Estimated by a model fitted to DFT

bixbyite In2O3 (Ia-3), Mo on In's site next to interstitial Li
functional: ML-estimated HSE06
E_bind for Fermi level at the conduction band minimum (> 0 is attractive): -0.32 eV

4H-carborundum (P63mc, hexagonal), Re–vacancy pair moving on the Si sublattice, q = 0
functional: ML-estimated r2SCAN
migration barrier: 4.41 eV

quartz (silicon(IV) oxide) (P3221, trigonal), Sr-Li pair (Sr(Si)–Li(i))
functional: ML-estimated HSE06
remark: shallow levels aren't counted
(+/2+) CTL above the VBM: 0.39 eV

ordered ferroelectric Hf0.5Zr0.5O2 (Pc, monoclinic), Cr(i) diffusion, q = +1
functional: ML-predicted r2SCAN
migration barrier: 2.21 eV

corundum (aluminum(III) oxide), B-P pair (BAl–PAl)
functional: ML-estimated HSE06
E_bind for (B(Al)–P(Al))^{2+} formed from B(Al)^{0} + P(Al)^{2+} (> 0 is attractive): 0.75 eV

wurtzite gallium mononitride (P63mc, hexagonal), Zn(i) diffusion, q = 0
functional: ML-predicted r2SCAN
migration barrier: 0.71 eV

diamond cubic elemental silicon, Sb-Fe pair (Sb(Si)–Fe(i))
functional: surrogate HSE06
remark: shallow levels aren't counted
(+/2+) CTL below the CBM: 0.8 eV

monoclinic HfO2 (P21/c), Sr on Hf's site next to interstitial Co
functional: ML-estimated HSE06
E_bind for (Sr(Hf)–Co(i))^{2-} formed from Sr(Hf)^{2-} + Co(i)^{0} (> 0 is attractive): 0.41 eV

zinc blende boron nitride (F-43m, cubic), Sr–vacancy pair moving on the B sublattice, q = -4
functional: estimated HSE06
migration barrier: 3.7 eV

zinc blende Si0.5Ge0.5 (F-43m, cubic), Zn-Ni pair (Zn(Ge)–Ni(i)), an ordered alloy
functional: surrogate HSE06
E_bind for (Zn(Ge)–Ni(i))^{-} formed from Zn(Ge)^{2-} + Ni(i)^{+} (> 0 is attractive): 0.96 eV

monoclinic zirconium(IV) oxide (P21/c, monoclinic), Ca-Cr pair (Ca(Zr)–Cr(i))
functional: surrogate HSE06
remark: shallow levels aren't counted
(3-/2-) CTL above the VBM: 5.16 eV

rutile germanium(IV) oxide (P42/mnm, tetragonal), Co(i) diffusion, q = 0
functional: ML-predicted r2SCAN
migration barrier: 0.36 eV

cubic diamond (carbon), Si-C pair (Si(C)–C(i))
functional: surrogate HSE06
E_bind for (Si(C)–C(i))^{0} formed from Si(C)^{0} + C(i)^{0} (> 0 is attractive): 1.21 eV

2H-aluminium nitride, Re-Sn pair (ReAl–SnAl)
functional: ML-predicted HSE06
E_bind for (Re(Al)–Sn(Al))^{2+} formed from Re(Al)^{+} + Sn(Al)^{+} (> 0 is attractive): -0.44 eV

α-calcium difluoride, Ge-Zr pair (GeCa–ZrCa)
functional: surrogate HSE06
E_bind for (Ge(Ca)–Zr(Ca))^{3-} formed from Ge(Ca)^{2-} + Zr(Ca)^{-} (> 0 is attractive): 1.12 eV

beta-gallium sesquioxide (C2/m, monoclinic), C-P pair (CO–PO)
functional: surrogate HSE06
E_bind for (C(O)–P(O))^{5+} formed from C(O)^{4+} + P(O)^{+} (> 0 is attractive): -0.15 eV

2H-moly disulfide, Ti-Y pair (TiMo–YMo)
functional: surrogate HSE06
remark: shallow levels aren't counted
(3-/2-) CTL above the VBM: 1.25 eV

cassiterite (tin(IV) oxide), Nb-Sr pair (NbSn–SrSn)
functional: surrogate HSE06
remark: shallow levels aren't counted
(-/0) CTL below the CBM: 1.95 eV

zinc blende gallium monoarsenide, Mo-P pair (MoGa–PAs)
functional: ML-HSE06
E_bind for neutral defects (> 0 is attractive): 0.22 eV

wurtzite zinc monoxide (P63mc, hexagonal), Ge(i) diffusion, q = 0
functional: estimated HSE06
migration barrier: 0.85 eV

zircon-type hafnium(IV) silicate (I41/amd, tetragonal), Mo(i) diffusion, q = +3
functional: ML-r2SCAN
migration barrier: 0.99 eV

ceria (ceric oxide), B-C pair (B(Ce)–C(i))
functional: ML-predicted HSE06
remark: shallow levels aren't counted
(2-/-) CTL above the VBM: 3.34 eV

MgO (Fm-3m), S on O's site next to Se on O's site
functional: surrogate HSE06
remark: shallow levels aren't counted
(+/2+) CTL above the VBM: 1.31 eV

diamond-cubic germanium (Fd-3m, cubic), Sn-F pair (Sn(Ge)–F(i))
functional: ML-predicted HSE06
remark: shallow levels aren't counted
(-/+) CTL above the VBM: 0.12 eV

cubic yttrium sesquioxide (Ia-3, cubic), Ca-Ga pair (CaY–GaY)
functional: ML-predicted HSE06
remark: shallow levels aren't counted
(-/0) CTL above the VBM: 1.02 eV

ZnSe (F-43m), Si migration by the vacancy mechanism, zinc-blende, on Zn's site, paired with a vacancy of Zn, charge -2
functional: estimated r2SCAN
migration barrier: 1.71 eV

GaSb (F-43m), Mo migration by the vacancy mechanism, zinc-blende, on Ga's site, paired with a vacancy of Ga, charge 0
functional: estimated r2SCAN
migration barrier: 1.8 eV